# Surrogate-model predictions for known or invented materials (not first-principles results)

Rb₃NbSe₄(100) surface [I4̄3m], from the bulk band edges
functional: ML-HSE06
VBM depth below vacuum: 5.45 eV

ordered Cd₀.₈Hg₀.₂S(112̄0) surface [R3m], from the bulk band edges
functional: ML-r2SCAN
VBM depth below vacuum: 6.03 eV

La₄N₂O₃(010) surface [Pnnm], from the bulk band edges
functional: ML-HSE06
VBM depth below vacuum: 3.32 eV

Dy₃Ge₂O₈Cl(001) surface [Pnma], from the bulk band edges
functional: ML-r2SCAN
remark: 4f levels left out
VBM depth below vacuum: 7.49 eV

Ba₂TiO₅(101) surface [Pnma], from the bulk band edges
functional: ML-HSE06
VBM depth below vacuum: 5.36 eV

SrCu₄O₃(010) surface [Cmcm], from the bulk band edges
functional: ML-r2SCAN
VBM depth below vacuum: 3.23 eV

AlCrO4F [P4/n], (001) surface, from the bulk band edges
functional: ML-r2SCAN+rVV10
VBM depth below vacuum: 9.19 eV

CsCaZrF7 [Cmcm], (130) surface, from the bulk band edges
functional: ML-HSE06
VBM depth below vacuum: 9.86 eV

C₂H₅SrN₂O₅(010) surface [P2₁/c], from the bulk band edges
functional: ML-HSE06
VBM depth below vacuum: 7.16 eV

Sc₂(SN₂)₃(010) surface [C2/m], from the bulk band edges
functional: ML-HSE06
VBM depth below vacuum: 6.08 eV

MgPt(CN)₄(102) surface [P4₂/mcm], from the bulk band edges
functional: ML-r2SCAN
VBM depth below vacuum: 7.71 eV

RbTlO₂(112̄0) surface [R3̄m], from the bulk band edges
functional: ML-HSE06
VBM depth below vacuum: 4.83 eV